Rough figures, taken from calculations and perturbed at random.

This section concerns In_Al or In_Ga at the Al0.5Ga0.5As/GaAs(001) interface (1.56 x 10^14 cm^-2), whose partition energy (inside Al0.5Ga0.5As less inside GaAs) in approximate r2SCAN is about 0.0 eV.
For MgBr2 on BiITe, approximate r2SCAN+rVV10 with HSE06 band edges gives the electron barrier from the lower sheet into the upper as 2.12 eV.
Note that the approximate dielectric-dependent hybrid + SOC electron barrier from the first layer into the second for the BaTiO3/SrTi0.75Zr0.25O3 heterojunction, strained to SrTiO3 (001) (remark: this method failed a lab check: barrier for electrons) is about 0.0 eV.
[approximate r2SCAN] The migration barrier (in all three dimensions) for migration of the Mg interstitial in anatase titanium dioxide (#141, q = +2) is about 0.69 eV.
In the case of the Sb-doped a-Y0.33Si0.67/Si contact (sample 2, dopant on Si site 1 in plane 2, with 4 Si neighbors), the segregation energy from the bulk from approximate r2SCAN (VASP, relaxed) is about -0.9 eV.
With the approximate r2SCAN functional, the migration barrier (within the (0 0 1) plane) for migration of the Co interstitial in bulk 2H-molybdenum disulphide (#194, q = 0, unpaired electrons: 1) works out to about 0.85 eV.
Evaluating the migration barrier (in all three dimensions) for vacancy-assisted diffusion of substitutional S on Si sites in silicon (Si) (q = +1, unpaired electrons: 1) (remark: The lowest form's or the saddle's largest moves, in the smaller cell and then in HSE06, add up to over 0.8 Å, so HSE06's value is less sure) with approximate HSE06 gives about 2.0 eV.
